# ML estimates

With ML-HSE06+SOC, we obtain for the interface of Sn₀.₀₆₂₅Ge₀.₉₃₇₅ with GaSb₀.₉₃₇₅As₀.₀₆₂₅, pseudomorphic on In₀.₆₂₅Al₀.₃₇₅As(001) (remark: this method failed a lab check) a hole barrier from the first layer into the second of 0.00 eV.
With ML-r2SCAN+rVV10, we obtain for Ca₂LaCu₃Mo₆Se₁₁(11-1) in #14 an ionization potential of 4.56 eV.
Calculations on the TiAl₃/InP (100) contact with ML-r2SCAN with HSE06 band edges (remark: this method failed a lab check) yield an electron barrier of 0.22 eV.
Calculations on a film of monoclinic ZrTe₃ (001) on monoclinic Nb₂O₅ (001) with ML-r2SCAN+rVV10 with HSE06 band edges (remark: this method failed a lab check) yield an electron barrier of 0.57 eV.
Calculations on ZnSi₃Ge₄F₁₆ in #5 (at T = 300 K) with ML-r2SCAN+U yield an isotopically pure lattice thermal conductivity of 0.56 W/(m K).
With ML-r2SCAN with HSE06 band edges, we obtain for the Sr₅Ge₃/4H-SiC (000-1) contact (remark: this method failed a lab check) an electron barrier of 2.57 eV.
Calculations on ScPd2Ga on InGaAs2(001) with ML-r²SCAN yield an interface energy of 0.45 J/m².
Calculations on the magnesium nickel cobalt fluoride MgNiCoF₆ in #163 with ML-HSE yield an electronic permittivity of 2.27.